According to ML-HSE06, Hg4 Mg8 S3 Se6 Te3 in I-42m has an ion-clamped dielectric constant of 5.7.

At the ML-r²SCAN level, B4 Ga1 N1 P4 in R3m shows an ε∞ (r2SCAN) of 9.

According to ML-r²SCAN, Ag3 I3 O3 W1 in R3 has an ion-clamped dielectric constant of 5.7.

At the ML-r²SCANh level, ordered K0.5RbNa1.5In3Te2O4 in C2/c shows an ion-clamped dielectric constant of 4.2.

At the ML-r²SCAN and r²SCAN+rVV10 level, Al2 Te3 in Cc shows an ion-clamped dielectric constant of 7.2.

According to ML-r²SCAN, Ca3 Na1 O6 Ta1 in R-3c has an ion-clamped dielectric constant of 3.7.

At the ML-r²SCAN and r²SCAN+rVV10 level, PrAg3Te3 in R-3 shows an ion-clamped dielectric constant of 10.

At the ML-r²SCAN and r²SCAN+rVV10 level, As2S3 in Pnma shows an ion-clamped dielectric constant of 11.

According to ML-r²SCAN and HSE06, Mn2Pb2W3F20 in P-1 has an ion-clamped dielectric constant of 2.5.

According to ML-HSE06, on the structure from r²SCAN+U, Ga2 La1 O6 Y1 in P-1 has an ion-clamped dielectric constant of 3.7.

At the ML-r²SCAN level, As2 Ca3 in P21/c shows an ε∞ (r2SCAN) of 7.2.

At the ML-r²SCAN level, ordered Eu2Zn0.5Cd0.5Te1.5Se1.5 in Pnma shows an ε∞ (r2SCAN) of 7.7.

At the ML-HSE06 level, ordered YScTe0.5Se2.5 in P1 shows an ion-clamped dielectric constant of 7.2.

At the ML-r²SCAN level, La1 N6 Nb1 Ta2 in Cm shows an ε∞ (r2SCAN) of 10.

According to ML-r²SCAN and r²SCAN+rVV10, Ge1 Na5 P3 in R3m has an ion-clamped dielectric constant of 6.5.

At the ML-HSE06 level, Cr1 O24 P6 Ti3 in P-3 shows an ion-clamped dielectric constant of 4.0.